Predictions of a model fitted to DFT for known or invented materials (not first-principles results).

When Ti₂IrGe (P2₁/m, #11) is calculated with ML-DFT (r2SCAN), the plasma frequency is 3.24 eV.
We ran ML-DFT (r2SCAN) on Cd4Au3 (R-3) and found that its plasma frequency is 7.09 eV.